Rough figures, taken from calculations and perturbed at random.

Our approximate hybrid DFT (HSE06) estimate of the metastable (2+/+) double donor level above the valence band for Bi on Si's site next to interstitial Cl in diamond cubic Si (Fd-3m) (remark: Bi_Si–Cl_i(+2) is lower with its parts further apart) is 0.6 eV.
Entry for substitutional Sb on the N site at the AlN/GaN(0001) interface (0.71×10¹⁴ per cm²): approximate DFT (r2SCAN) change in band lineup (AlN minus GaN) = -0.1 eV.
Turning to the GaAs/Ge(110) heterojunction with Cl incorporated interstitially at the interface (1.46×10¹⁴ per cm²), the approximate hybrid DFT (HSE06) ΔE<sub>seg</sub> (bulk Ge → interface) amounts to about -0.40 eV.
The ideal work of separation (W<sub>sep</sub>) obtained with approximate r2SCAN+rVV10 for tetragonal BaSrTi<sub>2</sub>O<sub>6</sub>(110) [perovskite (100)] deposited on tetragonal HfO<sub>2</sub>(001) is 1.93 J/m2.
The approximate hybrid DFT (HSE06) functional places the metastable (0/-) acceptor level above the valence band for H<sub>i</sub> in ZrSiO<sub>4</sub> (zirconium(IV) silicate) (I4<sub>1</sub>/amd) at about 3.7 eV.
Note that the approximate PBE0 (2+/0) transition level above the valence band for the H<sub>i</sub>–Zr<sub>Sc</sub> complex in bixbyite scandium sesquioxide is about 3.92 eV.
Note that the approximate dielectric-dependent hybrid+SOC valence band offset of KTa<sub>0.5</sub>Sb<sub>0.5</sub>O<sub>3</sub> with respect to PbTiO<sub>3</sub> for the junction between KTa<sub>x</sub>Sb<sub>1−x</sub>O<sub>3</sub> (x = 0.5) and PbTiO<sub>3</sub> grown on KTa<sub>0.5</sub>Sb<sub>0.5</sub>O<sub>3</sub>(001) is -1.7 eV.
For the Sn<sub>Ga</sub>–Si<sub>Ga</sub> complex in monoclinic gallium sesquioxide, the pair binding energy (Si<sub>Ga</sub><sup>•</sup> + Sn<sub>Ga</sub><sup>•</sup> ⇌ (Si<sub>Ga</sub>–Sn<sub>Ga</sub>)<sup>••</sup>, energy released on pairing) at the approximate hybrid DFT (HSE06) level of theory is -0.46 eV.
The approximate hybrid DFT (HSE06) pair binding energy (neutral defects, energy released on pairing) for In on Sn's site next to N on O's site in rutile SnO2 (P42/mnm) is 0.4 eV.
For the junction between In<sub>0.75</sub>Al<sub>0.25</sub>P<sub>0.9375</sub>Sb<sub>0.0625</sub> and InP grown on InP(001), approximate HSE06+SOC gives the valence band offset of In<sub>0.75</sub>Al<sub>0.25</sub>P<sub>0.9375</sub>Sb<sub>0.0625</sub> with respect to InP as 0.22 eV.
The approximate r2SCAN+rVV10 with HSE06 band edges conduction band offset of BaTiO<sub>3</sub> with respect to NbBO<sub>4</sub> for R3m BaTiO3(11-20) on I41/amd NbBO4(100) is about -0.85 eV.
The entry for 1L-SnSe<sub>2</sub> supported on NiSi<sub>2</sub>(110) (remark: this method failed a lab check: a barrier's change between two contacts, against spectra) records the approximate r2SCAN+rVV10 with HSE06 band edges φ<sub>Bn</sub> as 0.20 eV.
This section concerns the junction between AlAs<sub>1−x</sub>Sb<sub>x</sub> (x = 0.5625) and In<sub>x</sub>Ga<sub>1−x</sub>As (x = 0.6875) grown on InP(110), whose conduction band offset of In<sub>0.6875</sub>Ga<sub>0.3125</sub>As with respect to AlAs<sub>0.4375</sub>Sb<sub>0.5625</sub> in approximate HSE06+SOC is about -0.7 eV.
Approximate r2SCAN (VASP, relaxed, k points: 4) | Si-site C at the junction of amorphous Ti<sub>0.50</sub>Si<sub>0.50</sub> with Si (sample no. 4, layer 1, site no. 3, local environment: 2 Ti, 3 Si) | ΔE<sub>seg</sub> (bulk reference) | about -0.89 eV
